Rough figures, taken from calculations and perturbed at random

formula, space group, case, functional, 0/-2 level below the conduction band minimum [eV]
HfO2, Pca21, F at an O site beside an Al atom occupying a Hf site, approximate HSE06, -0.06